## orthorhombic Sr2ZnSb2 [Cmc2_1], vacancy on the zinc sublattice (V_Zn), under the most favorable growth conditions for the defect
ML-r2SCAN+rVV10 with HSE06 band edges results
remark: further charges may be stable
formation energy (E_F = E_g/2): 0.7 eV

## hexagonal TbPdCu4 [P-6m2]
ML-DFT (r2SCAN) results
Drude plasma frequency: 5.0 eV